Output of a DFT surrogate for materials that may not exist (not first-principles results):

1. P63/mmc Ti2GaC(0001) on Fd-3m C(111): ML-r²SCAN+rVV10 (remark: this method failed a lab check) W_sep 6.85 J m⁻²